Surrogate-model predictions

Task: estimate the ML-estimated HSE06 result for Se at a site normally held by P immediately neighbouring substitutional Se on the P site in cubic GaP.
Answer: neutral complex dissociation energy -0.36 eV

Task: estimate the ML-predicted HSE06 result for the first-neighbour pair formed by a vacancy left by a missing Hf atom and Mn on the Hf sublattice in Hf0.5Zr0.5O2 in hafnia's polar orthorhombic form, with Hf and Zr in alternate (001) planes.
Answer: pair binding energy for a Fermi level at mid-gap -0.26 eV

Task: estimate the ML-predicted HSE06 result for P substituting for La directly beside the Hf_La substitutional defect in hexagonal La2O3.
Answer: binding energy (positive if they attract) (Fermi level at mid-gap) 0.41 eV

Task: estimate the surrogate HSE06 result for F at an O site paired with Re replacing a Ti atom in rutile TiO2.
Answer: neutral-state association energy 0.03 eV

Q: What does surrogate HSE06 give for Al at a site normally held by Si in the first coordination shell of Nb on the Si sublattice in beta-Si3N4 (P63/m)?
A: The binding energy of the -1 complex is 0.08 eV.

Q: What does ML-HSE06 give for Ca on the Ga site paired with an extra, interstitial Fe atom in hexagonal GaN?
A: The binding energy associated with Ca_Ga(-1) + Fe_i(+1) → Ca_Ga–Fe_i(0) is 0.84 eV.

Task: estimate the estimated HSE06 result for the Mo_Ga-O_i complex in β-Ga2O3.
Answer: binding energy (positive if they attract) (Mo_Ga(+1) + O_i(0) → Mo_Ga–O_i(+1)) 0.98 eV

Task: estimate the surrogate HSE06 result for a single Re atom replacing B paired with La on the B sublattice at nearest-neighbour distance in cubic BAs.
Answer: binding energy (positive if they attract) (La_B(0) + Re_B(0) → La_B–Re_B(0)) 0.19 eV

Task: estimate the ML-estimated HSE06 result for K on Ga's site next to Lu on Ga's site in zinc-blende GaAs.
Answer: neutral-state association energy 0.16 eV

Task: estimate the ML-HSE06 result for F occupying one Si site directly beside interstitial N in SiGe, ordered as zinc blende (the real alloy is random).
Answer: binding energy, neutral complex from neutral partners 2.12 eV

Task: estimate the surrogate HSE06 result for Be on Al's site next to Ge on Al's site in alpha-Al2O3.
Answer: fixed-charge binding energy for Be_Al(+1) + Ge_Al(+1) → Be_Al–Ge_Al(+2) -0.12 eV

Q: What does surrogate HSE06 give for P occupying one Mg site immediately neighbouring a single Sc atom replacing Mg in MgO (Fm-3m)?
A: The reaction energy gain for P_Mg(+3) + Sc_Mg(+1) → P_Mg–Sc_Mg(+4) is -0.93 eV.

Task: estimate the ML-estimated HSE06 result for a nearest-neighbor pair of interstitial Be and Te replacing an O atom in c-In2O3.
Answer: binding energy associated with Te_O(0) + Be_i(+2) → Te_O–Be_i(+2) 0.21 eV

Task: estimate the ML-HSE06 result for the nearest-neighbour pair of the Al-on-B substitution and the Ga_B substitutional defect in bulk hexagonal BN.
Answer: neutral binding energy -0.1 eV

Q: What does surrogate HSE06 give for the nearest-neighbour configuration of P occupying one O site and one Sn atom in place of a host Hf atom in monoclinic HfO2?
A: The binding energy of the neutral pair is 0.69 eV.

Q: What does ML-estimated HSE06 give for the C_O-Li_Zn complex in wurtzite ZnO (P63mc)?
A: The pair binding energy (C_O(+2) + Li_Zn(-1) → C_O–Li_Zn(+1)) is 1.73 eV.

Task: estimate the ML-HSE06 result for a complex of substitutional C on the Si sublattice and a Ge atom occupying a Si site in 3C-SiC.
Answer: binding energy with pair and constituents neutral 0.02 eV

Task: estimate the surrogate HSE06 result for the nearest-neighbour configuration of the B_Zr substitutional defect and Li substituting for Zr in ZrSiO4 (I41/amd).
Answer: binding energy of the neutral pair 1.38 eV

Task: estimate the estimated HSE06 result for one O atom in an interstitial position directly beside substitutional Sr on the Si site in low quartz (SiO2).
Answer: binding energy associated with Sr_Si(-2) + O_i(0) → Sr_Si–O_i(-2) 1.11 eV

Q: What does ML-HSE06 give for a complex of a Ca_Ge substitution and indium in place of one germanium atom in germanium?
A: The binding energy (positive if they attract) (Ca_Ge(0) + In_Ge(-1) + h⁺ → Ca_Ge–In_Ge(0)) is 0.84 eV.

Task: estimate the ML-estimated HSE06 result for a nearest-neighbor pair of fluorine in place of one oxygen atom and substitutional barium on the yttrium sublattice in cubic Y2O3.
Answer: neutral binding energy 4.89 eV

Q: What does ML-predicted HSE06 give for Hf on In's site next to P on In's site in zinc-blende InP?
A: The binding energy (Fermi level at the valence band's top) is -0.55 eV.

Q: What does estimated HSE06 give for Sr on the Sc sublattice next to a single Be atom replacing Sc in bixbyite Sc2O3?
A: The reaction energy gain for Be_Sc(0) + Sr_Sc(-1) → Be_Sc–Sr_Sc(-1) is 0.83 eV.

Q: What does estimated HSE06 give for Na on the Ga sublattice and Zr occupying one In site on neighbouring sites in In0.5Ga0.5As, with In and Ga in alternate (001) planes (the real alloy is mostly random)?
A: The binding energy for all-neutral constituents is 0.95 eV.